Neural-network predictions for materials that may not exist:

When Y3Pd2Ru3PtO15 (Pnnm) is calculated with ML-r²SCAN, the electronic dielectric permittivity εel (r2SCAN meta-GGA) is 10.5.
When the KNbₓSb₁₋ₓO₃ (x = 0.5)/SrₓPb₁₋ₓTiO₃ (x = 0.5) heterojunction, strained to LSAT (001) is calculated with an ML model of a dielectric-dependent hybrid + SOC (remark: this method failed a lab check), the CBO (second layer relative to the first layer) is -0.88 eV.
When MgIn on Si(111) is calculated with ML-r²SCAN, the γ_int is 0.60 J/m².
We ran ML-r²SCAN on orthorhombic SrAc₂H₈ (Immm) and found that its average electron effective mass is 0.80 m₀.